According to ML-HSE06 hybrid DFT, triclinic Ag3InF8 (space group P1) has a high-frequency relative permittivity of 4.88.
According to ML-HSE06 hybrid DFT, monoclinic K2PbZn2Se4 (space group C2/m) has a high-frequency relative permittivity of 5.84.
According to ML-HSE06 hybrid DFT, orthorhombic BaGe5PtO11 (space group Immm) has a high-frequency relative permittivity of 3.83.
According to ML-r²SCAN+U and HSE06, Sr2FeSbO6 (space group C2/m) has a high-frequency relative permittivity of 4.23.
At the ML-r²SCAN and r²SCAN+rVV10 level, RbBiBr4 (space group I222) shows a high-frequency relative permittivity of 3.75.
According to ML-HSE06 hybrid DFT, NiIrLaO6 (space group R3m) has a high-frequency relative permittivity of 8.2.
According to ML-r2SCAN meta-GGA, rhombohedral MgAlZn5SbSe6 (space group R3m) has an electronic contribution to the dielectric constant from r2SCAN of 6.58.
At the ML-r2SCAN meta-GGA level, monoclinic Ba2Ca(BO3)2 (space group C2/m) shows a high-frequency relative permittivity of 3.19.
According to ML-r²SCAN+U and HSE06, CdZrF6 (space group R-3) has a high-frequency relative permittivity of 2.11.
At the ML-r2SCAN meta-GGA level, monoclinic RbY4TaO9 (space group P21/m) shows an electronic contribution to the dielectric constant from r2SCAN of 3.81.
According to ML-r2SCAN meta-GGA, CsNa2As (space group Pmmn) has an electronic contribution to the dielectric constant from r2SCAN of 6.42.
According to ML-HSE06 hybrid DFT, tetragonal RhSnSbO6 (space group P42nm) has a high-frequency relative permittivity of 4.72.